Crystal  Symmetry  Method  Enthalpy of formation [eV/atom]
Ti3CoIr2  P4/mmm  ML-DFT-r2SCAN  -0.76
BiMg2NaO6  R3  ML-r2SCAN+U  -1.79
Hf2MoAl  P4/mmm  ML-r2SCAN+rVV10  -0.32
La4Sb2AsO2  Imm2  ML-r2SCAN+rVV10  -2.33
LaMgInSn  Pmmm  ML-DFT-r2SCAN  -0.54
Tl2In2Fe2P3N3  C2/c  ML-DFT-r2SCAN  -0.07
Sc2MgTiO  P4/mmm  ML-DFT-PBEsol  -1.18
Cs3KNp2Se6  P-1  ML-r2SCAN+rVV10  -1.62